Approximate values from a learned model for known or invented materials.

K5Co8S10 (P1), K vacancy, in the growth that favours it most / ML-r2SCAN+rVV10 with HSE06 band edges (remark: further charges may be stable) / defect formation energy with EF halfway between the VBM and CBM 0.3 eV
Pb4TiO6 (Cc), Ti-site vacancy, at the chemical potential limit most favorable to the defect / ML-r2SCAN with HSE06 band edges (remark: further charges may be stable) / defect formation energy with EF halfway between the VBM and CBM 1.8 eV
MgTiO3 (R3c), substitutional vanadium on the Ti site, at the chemical potential limit most favorable to the defect / ML-r2SCAN with HSE06 band edges (remark: further charges may be stable) / defect formation energy with EF halfway between the VBM and CBM -0.1 eV
Na6LaSb3 (R-3m), Sb-site vacancy, at the chemical potential limit most favorable to the defect / ML-r2SCAN with HSE06 band edges (remark: further charges may be stable) / defect formation energy with EF halfway between the VBM and CBM 0.7 eV
GaN (P6_3mc), substitutional Mn on the Ga site / an ML model of the study of a defect (r2SCAN, against HSE06's band edges) (remark: further charges may be stable) / E_f(defect) at EF = (EV + EC)/2 for the most favorable chemical potentials 1.3 eV
SiSe2 (C2/m), substitutional N on the Se site, at the chemical potential limit most favorable to the defect / ML-r2SCAN with HSE06 band edges (remark: further charges may be stable) / defect formation energy with EF halfway between the VBM and CBM 2.1 eV
Ca3AlN3 (P2_1/c), H interstitial defect, at the chemical potential limit most favorable to the defect / ML-r2SCAN with HSE06 band edges (remark: further charges may be stable) / defect formation energy with EF halfway between the VBM and CBM 0.9 eV
Pb2KO2(SeO3)2Cl (P2_1), O antisite on the Cl site, at the chemical potential limit most favorable to the defect / ML-r2SCAN with HSE06 band edges (remark: further charges may be stable) / defect formation energy with EF halfway between the VBM and CBM 0.8 eV